compound & space group & functional & remark & result \\
\hline
Na2AcBiTe2Se2 & P2 & ML-DFT-HSE06 & - & estimated electronic band gap 1.85 eV \\
TiSb/a-SiO2 gate stack & - & ML-DFT-r2SCAN & a learned potential made the glass; this method failed a lab check & effective work function (EWF) 4.31 eV \\
CrIrTe4 bilayer & - & ML-r2SCAN+rVV10 & this method failed a lab check & work of separation 0.560 J m⁻² \\
calcium yttrium hafnium nitride (CaYHf2N4) & P2/m & ML-DFT-r2SCAN & - & bulk modulus B 205 GPa \\
rock-salt TbAs(100)/cubic ZnGa2O4(100) stack & - & ML-r2SCAN+rVV10 with HSE06 band edges & this method failed a lab check; 4f levels left out & n-type Schottky barrier height 0.63 eV \\
K3NaIn2Br6 & C2/m & ML-r2SCAN+rVV10 & - & estimated electronic band gap 3.17 eV \\
Tb2Y2FeRe2Sb & Cm & ML-DFT-r2SCAN & - & bare plasma frequency ωpl 1.88 eV \\
C4H6N2O & Fdd2 & ML-DFT-r2SCAN & - & Tr(κL)/3 of the isotopically pure material at 300 K (BTE, r2SCAN functional) 1.73 W/(m·K) \\
VSe2/monolayer Bi2Te3 & - & ML-r2SCAN+rVV10 with HSE06 band edges & this method failed a lab check & n-type Schottky barrier height 0.03 eV \\
amorphous Si0.78Ca0.1Zr0.08B0.04O0.312N1.045 & - & ML-r2SCAN+rVV10 & a learned potential made the glass & formation energy E_f -1.56 eV atom⁻¹ \\
film of RhSi on 4H-SiC(000-1) & - & ML-DFT-r2SCAN & - & energy per unit interface area 1.76 J m⁻² \\
Ti(0001) on top of Bi2O3(010) (bismite structure) & - & ML-r2SCAN+rVV10 & this method failed a lab check & work of separation 4.34 J m⁻² \\